Machine-learning estimates for real and hypothetical materials (not simulated directly)

La6CoRhS2 (R3) by ML-r2SCAN -> avg. Im ε_inter for λ from 800 to 2500 nm 32.9
W8Se7S8O (C2), neutral Se vacancy, Se-rich by ML-r²SCAN+rVV10 -> ΔM_tot 0.00 μB
NiAl(110)/CaF₂(110) interface by ML-r²SCAN+rVV10 (remark: this method failed a lab check) -> min(W_sep, 2γ_metal) 0.59 J/m^2
Sr₂Au₄Al₃Sn (No. 115) by ML-r2SCAN -> reflectivity (450 nm) 63.7 %